Machine-learned estimates follow: all values approximate what the named method would give, and none is a calculation or measurement. Some random noise has been added.

The value we adopt for the ML-estimated HSE06 pair binding energy for neutral defects (positive if bound) of the tantalum-platinum pair (TaIn–PtIn) in InGaZnO$_4$ (IGZO) (P2/m, an ordered alloy) is about -0.56 eV.
For reference, the ML-estimated HSE06 binding energy of the complex for neutral pair from neutral constituents (energy released on pairing) for a defect pair of a vanadium interstitial defect and a substitutional Mg atom in Ge (germanium) is 2.0 eV.
ML-estimated HSE06 predicts the binding energy (positive if they attract) (between neutral defects) for Cd on Ga's site next to interstitial Ta in CuAu-I ordered InGaAs2 (P-4m2, an ordered alloy) to be 1.8 eV.
With ML-estimated r2SCAN, the segregation energy for an interface between NiAs2 and Si (001) containing an interstitial Zn atom (remark: an idealized interface) is about -2.48 eV.
Going by ML-estimated HSE06, the total neutral-cluster binding energy for the dopant-decorated vacancy AsInV in silicon should be about 3.8 eV.
Evaluating the relaxed separation work for the interface between Cr (110) and LiTaO3 (10-10) containing 3.6 atoms of C per square nanometre (remark: this method failed a lab check: a work of adhesion's change between two substrates) with ML-estimated r2SCAN+rVV10 gives 1.5 J/m^2.
With ML-estimated r2SCAN, the segregation energy (final minus initial energy as the dopant leaves the semiconductor interior for the best interface site) for Cu at an interstitial site where AuSn (relaxed from COD 1510301) meets Si (001) (remark: an idealized interface) is -1.5 eV.
The short answer is that the ML-estimated HSE06 cumulative binding energy for a cluster of two Sb and one B substituted next to a vacancy in diamond-cubic Ge (remark: all defects neutral) is 3.3 eV.
ML-estimated HSE06 puts the association energy (neutral defects, positive = bound) for vanadium on W's site next to interstitial Zr in 2H-WSe2 (P63/mmc) at 1.39 eV.
With the ML-estimated HSE06 functional, the neutral-interstitial binding energy for a single Pd interstitial trapped by the vacancy-dopant cluster Bi4V in diamond-cubic Ge works out to 1.1 eV.
In the case of Au (001) bonded to IrO2 (110) with 8.8 atoms of F per square nanometre in between (remark: this method has passed no lab check, and failed one on pairs that react), the relaxed work of separation from ML-estimated r2SCAN+rVV10 is 2.3 J/m^2.
Checked the ML-estimated HSE06 pairing energy for neutral pair from neutral constituents (energy released on pairing) for lithium substituting for germanium adjacent to the nickel interstitial (Li_Ge–Ni_i) in zinc-blende Si0.5Ge0.5 (an ordered alloy) and got about 3.39 eV.
Based on ML-estimated HSE06, the pairing energy (neutral defects, energy released on pairing) for the Br–Zr complex (Br_{N}–Zr_{i}) in hexagonal BN is estimated at 2.10 eV.
